# Values estimated by a neural network (not calculations)

[ML-r²SCAN] Pb3O4 (red lead) (#135), (100)-oriented surface, from the bulk band edges: ionization energy = 5.2 eV
[ML-r2SCAN+rVV10] Ba2FeSbS5 (Pnma), (100) surface, from the bulk band edges: ionization energy = 5.7 eV
[ML-HSE06] InTaO3 (R-3), (0001) surface, from the bulk band edges: ionization energy = 4.5 eV
[ML-HSE06] NiBe4O5 (#29), (010)-oriented surface, from the bulk band edges: ionization energy = 7.0 eV
[ML-HSE06] ordered In0.5Al0.5N (#33), (010)-oriented surface, from the bulk band edges: ionization energy = 6.3 eV
[ML-r2SCAN+U+rVV10] VSr3O5 (#1), (101)-oriented surface, from the bulk band edges: ionization energy = 2.9 eV
[ML-HSE06] MoSnCa2O6 (#14), (010)-oriented surface, from the bulk band edges: ionization energy = 5.3 eV
[ML-r²SCAN] RhHfSb (#216), (100)-oriented surface, from the bulk band edges: ionization energy = 4.3 eV
[ML-HSE06] CdOsK2H6 (#164), (0001)-oriented surface, from the bulk band edges: ionization energy = 4.0 eV
[ML-r2SCAN+U] PbHg2(PO4)2(OH)2 (P-42m), (001) surface, from the bulk band edges: ionization energy = 7.1 eV
[ML-r2SCAN+U] Mo2SiO4 (#227), (110)-oriented surface, from the bulk band edges: ionization energy = 5.3 eV
[ML-r2SCAN+rVV10] GaGe3Te3IO16 (#7), (010)-oriented surface, from the bulk band edges: ionization energy = 7.8 eV
[ML-HSE06] Al2MgAs2 (#166), (10-11)-oriented surface, from the bulk band edges: ionization energy = 3.8 eV
[ML-HSE06] ordered CdTeSe0.5S0.5 (#2), (-111)-oriented surface, from the bulk band edges: ionization energy = 5.5 eV
[ML-HSE06] Ag4P2S7 (C2/c), (110) surface, from the bulk band edges: ionization energy = 6.2 eV
[ML-r2SCAN+rVV10] ordered Cs4.5K1.5InSb3 (#146), (01-15)-oriented surface, from the bulk band edges: ionization energy = 2.4 eV